Values estimated by a neural network for real and hypothetical materials:

With ML-r2SCAN+rVV10, we obtain for Ba₃As₂F (Cmcm, #63) a reflectance at 550 nm of 24.1 %.